Surrogate-model predictions

estimated r2SCAN+rVV10 gives Ia-3 In2O3(100) on Fm-3m CaO(100) an interface separation energy of 1.1 J m⁻².
estimated r2SCAN+rVV10 predicts that a film of hexagonal Hf(10$\bar{1}$0) on orthorhombic In$_4$Se$_3$(100) (remark: this method failed a lab check: work of separation) has an interface separation energy of 2.7 J m⁻².
estimated r2SCAN+rVV10 predicts that a film of cubic ZrRh$_3$(110) on monoclinic Pt$_3$Si(11$\bar{1}$) has an interface separation energy of 4 J m⁻².
estimated r2SCAN+rVV10 predicts that a film of bcc Li(100) on half-Heusler LiZnN(100) (remark: this method failed a lab check: work of separation) has an interface separation energy of 1.5 J m⁻².